These calculated values have been blurred a little, so none is exact.

Modelling chalcopyrite CuAlTe2(110) covered by tetragonal SnF4(001) with approximate r2SCAN+rVV10 with HSE06 band edges, one finds that the barrier height for electrons going from CuAlTe2 to SnF4 is -1.2 eV.
The approximate r2SCAN+rVV10 with HSE06 band edges barrier height for electrons going from BiInO3 to TiPtSn for F-43m TiPtSn(110) on Pna21 BiInO3(010) is about -0.78 eV.
The predicted barrier height for electrons going from Cu3VS4 to SiC2N4 for cubic Cu3VS4(110) covered by cubic SiC2N4(110), using approximate r2SCAN+rVV10 with HSE06 band edges, is about 1.62 eV.
Within the approximate r2SCAN+rVV10 with HSE06 band edges approximation, the barrier height for electrons going from CuGaS2 to CdP2 for tetragonal CuGaS2(101) covered by α-CdP2(110) takes the value about -0.2 eV.
Entry for monoclinic AlNbO4(001) covered by tetragonal CdZnTe2(100) [zincblende (110)]: approximate r2SCAN+rVV10 with HSE06 band edges barrier height for electrons going from AlNbO4 to CdZnTe2 = 0.26 eV.
The barrier height for electrons going from Y2MoO6 to BiOBr that approximate r2SCAN+rVV10 with HSE06 band edges assigns to monoclinic Y2MoO6(100) covered by tetragonal BiOBr(001) is about -1.4 eV.
Within the approximate r2SCAN+rVV10 with HSE06 band edges approximation, the barrier height for electrons going from Ba4Ta2O9 to Ca3WO6 for hexagonal Ba4Ta2O9(0001) covered by double perovskite Ca3WO6(001) takes the value -1.77 eV.
For a system consisting of orthorhombic GeSe(100) covered by chalcopyrite-type CuPN2(100), the approximate r2SCAN+rVV10 with HSE06 band edges barrier height for electrons going from GeSe to CuPN2 is 1.9 eV.
Going by approximate r2SCAN+rVV10 with HSE06 band edges, the barrier height for electrons going from La2Zr2O7 to GdScO3 for pyrochlore La2Zr2O7(110) covered by perovskite GdScO3(100) (remark: 4f levels left out) should be about 0.69 eV.
What does approximate r2SCAN+rVV10 with HSE06 band edges give for the barrier height for electrons going from GdVO4 to GaN of zircon-type GdVO4(110) covered by hexagonal GaN(10-10) (remark: 4f levels left out)? about 0.3 eV.
Approximate r2SCAN+rVV10 with HSE06 band edges | cubic SnF3(100) covered by hexagonal YCuO2(11-22) | barrier height for electrons going from SnF3 to YCuO2 | 1.9 eV
[approximate r2SCAN+rVV10 with HSE06 band edges] The barrier height for electrons going from ZrO2 to SiO2 for cubic ZrO2(110) covered by trigonal SiO2(10-10) is 2.7 eV.
If you need the barrier height for electrons going from KTaO3 to HfO2 for cubic KTaO3(110) covered by cubic HfO2(110), approximate r2SCAN+rVV10 with HSE06 band edges gives 2.5 eV.
Our approximate r2SCAN+rVV10 with HSE06 band edges estimate of the barrier height for electrons going from Te to PbSe for trigonal Te(10-10) covered by cubic PbSe(110) is -0.02 eV.
For a system consisting of SiO2(100) (I-42d) covered by orthorhombic FeSe2(010), the approximate r2SCAN+rVV10 with HSE06 band edges barrier height for electrons going from SiO2 to FeSe2 is -2.2 eV.
